ML estimates for known or invented materials

KTaO3/LaGa0.25Sc0.75O3 on La0.5Bi0.5ScO3(001)
functional: an ML model of a dielectric-dependent hybrid + SOC
remark: this method failed a lab check
ΔE_v (KTaO3 relative to LaGa0.25Sc0.75O3): 0.00 eV

copper(110) contact on sodium arsenide (0001)
functional: ML-r2SCAN+rVV10 with HSE06 band edges
remark: this method failed a lab check
Schottky barrier to the conduction band: -0.30 eV